Surrogate-model predictions

Pm-3m ErMg(100) on Pm-3m TmTl(110) by ML-estimated r2SCAN+rVV10 -> work of separation 2.08 J/m²
Ni(111)/LiNbO2(0001) junction by ML-estimated r2SCAN+rVV10 (remark: this method failed a lab check: work of separation) -> work of separation 1.13 J/m²
Nb3B2(111)/SrS(100) junction by ML-estimated r2SCAN+rVV10 (remark: this method failed a lab check: work of separation) -> work of separation 1.59 J/m²
P63/mmc Ti(0001) on P213 PtAl(100) by ML-estimated r2SCAN+rVV10 -> work of separation 4.11 J/m²
Cr3C2(100)/LaPt2(100) junction by ML-estimated r2SCAN+rVV10 -> work of separation 3.28 J/m²
Be(0001)–PtSi(011) interface by ML-estimated r2SCAN+rVV10 (remark: this method has passed no lab check, and failed one on pairs that react) -> work of separation 2.13 J/m²
Mg(0001)/Ca2Ga2O5(110) junction by ML-estimated r2SCAN+rVV10 (remark: this method failed a lab check: work of separation) -> work of separation 1.36 J/m²
HfN(100)/RuSb2(101) junction by ML-estimated r2SCAN+rVV10 (remark: this method failed a lab check: work of separation) -> work of separation 2.05 J/m²